Neural-network predictions for real and hypothetical materials (not first-principles results)

ML-r²SCAN+rVV10 and r²SCAN predicts that Sc4Te3S3 (Pmc21) has a total infrared intensity of 7202 km/mol.
ML-r²SCAN+rVV10 and r²SCAN gives BaVO3Cl (P3) a total infrared intensity of 4478 km/mol.
ML-r²SCAN+rVV10 and r²SCAN gives Pb2Se3S (Cm) a total infrared intensity of 2104 km/mol.
ML-r²SCAN+U and HSE06 gives CaTiO3 (R3c) a total infrared intensity of 8589 km/mol.
ML-PBEsol+U gives MgMnTi(NbO4)3 (Cc) a total infrared intensity of 29227 km/mol.
ML-PBEsol+U predicts that TcI3 (R3c) has a total infrared intensity of 226 km/mol.
ML-r²SCAN+rVV10 and r²SCAN predicts that Na4ZnP2 (R-3m) has a total infrared intensity of 1539 km/mol.
ML-r²SCAN+U and HSE06 predicts that Na3Fe(SbO4)2 (C2/c) has a total infrared intensity of 8756 km/mol.
ML-r²SCAN+rVV10 and r²SCAN gives BaSrY2S5 (Pnma) a total infrared intensity of 4437 km/mol.
ML-r²SCAN+rVV10 and r²SCAN predicts that Mg3Al2In16P14S9 (Cm) has a total infrared intensity of 7719 km/mol.
ML-r2SCAN predicts that LaAs3O9 (Cmcm) has a total infrared intensity of 10801 km/mol.
ML-r2SCAN gives KH2PO4 (Fdd2) a total infrared intensity of 10887 km/mol.
ML-r2SCAN predicts that LiZn2GaS4 (I-42m) has a total infrared intensity of 2541 km/mol.
ML-r2SCAN gives BGaHfO5 (C2/c) a total infrared intensity of 7861 km/mol.
ML-r²SCAN+rVV10 and r²SCAN predicts that Li(NH3)Cl (Cmc2_1) has a total infrared intensity of 1438 km/mol.
ML-r2SCAN predicts that Mg2AsVO7 (P1) has a total infrared intensity of 9102 km/mol.
ML-r2SCAN gives Rb2LiPO4 (Cmc21) a total infrared intensity of 3548 km/mol.
ML-r2SCAN predicts that Sr3WN4 (C2/c) has a total infrared intensity of 6748 km/mol.
ML-r2SCAN predicts that BaCu2O4 (I41/a) has a total infrared intensity of 2757 km/mol.
ML-r²SCAN+rVV10 and r²SCAN gives MgCd2HgSe4 (Cm) a total infrared intensity of 1513 km/mol.
ML-r2SCAN gives Ca2Si7O16 (Pc) a total infrared intensity of 19351 km/mol.
ML-r2SCAN predicts that SmZrCrPbO6 (P2_1/m) has a total infrared intensity of 11884 km/mol.
ML-r²SCAN+rVV10 and r²SCAN gives Sb2OSe2 (R3m) a total infrared intensity of 6368 km/mol.
ML-r2SCAN gives Th3Ni3Sb4 (I-43d) a total infrared intensity of 2371 km/mol.